A fitted model's guesses for known or invented materials (not simulated directly).

With an ML model of the study of a defect (r2SCAN, against HSE06's band edges), we obtain for substitutional chromium on the silver site in orthorhombic Ag₂GeTeS₂ (space group Cmc2₁) (remark: further charges may be stable) a mid-gap defect formation energy in the most favourable chemical-potential limit of 1.42 eV.